ML estimates for known or invented materials:

formula & theory & remark & result \\
\hline
amorphous Ga15S19Se66 & ML-r2SCAN+D3 & a learned potential made the glass & predicted gap without tail states 1.36 eV \\
amorphous silicon yttrium aluminum oxynitride (Y/(Si+Y+Al) = 0.24, Al/(Si+Y+Al) = 0.15, N/(N+O) = 0.33) & ML-r2SCAN & a learned potential made the glass & predicted gap with tail states 3.60 eV \\
amorphous Al72Ta24Si4 oxide & ML-r2SCAN & a learned potential made the glass & predicted gap with tail states 3.92 eV \\
amorphous silicon titanium oxynitride (Ti/(Si+Ti) = 0.1, N/(N+O) = 0.23) & ML-r2SCAN & a learned potential made the glass & predicted gap with tail states 2.19 eV \\
amorphous Si44Y28Ta28 oxide & ML-r2SCAN & a learned potential made the glass & predicted gap with tail states 4.07 eV \\
amorphous aluminum silicon lanthanum yttrium oxynitride (Si/(Al+Si+La+Y) = 0.32, La/(Al+Si+La+Y) = 0.14, Y/(Al+Si+La+Y) = 0.1, N/(N+O) = 0.2) & ML-r2SCAN & a learned potential made the glass & predicted gap with tail states 3.41 eV \\
amorphous Sr50Sb34Mg16 oxide & ML-HSE06 & a learned potential made the glass & predicted gap with tail states 4.15 eV \\
amorphous lanthanum silicon strontium oxynitride (Si/(La+Si+Sr) = 0.4, Sr/(La+Si+Sr) = 0.11, N/(N+O) = 0.27) & ML-HSE06 & a learned potential made the glass & predicted gap with tail states 3.99 eV \\
amorphous Ga$_{0.05}$As$_{0.46}$Sb$_{0.03}$Te$_{0.04}$Se$_{0.42}$ & ML-r2SCAN+D3 & a learned potential made the glass & predicted gap without tail states 1.47 eV \\
amorphous silicon scandium titanium oxynitride (Sc/(Si+Sc+Ti) = 0.27, Ti/(Si+Sc+Ti) = 0.1, N/(N+O) = 0.2) & ML-HSE06 & a learned potential made the glass & predicted gap with tail states 3.71 eV \\
amorphous Si$_{0.78}$As$_{0.22}$ & ML-r2SCAN+D3 & a learned potential made the glass & predicted gap without tail states 1.71 eV \\
amorphous Ge$_{0.02}$Si$_{0.07}$Se$_{0.84}$S$_{0.07}$ & ML-HSE06 & a learned potential made the glass & predicted gap without tail states 2.35 eV \\